According to ML-r²SCAN with HSE06 band edges, the point defect N_{O} in BBaFO3Zn (space group P-6, #174) (remark: further charges may be stable) has a (0/−) level relative to the valence band maximum of 2.75 eV.
According to ML-r2SCAN, MoSi2Zr2 (space group P4/mbm, #127) has a predicted energy band gap of 0.00 eV.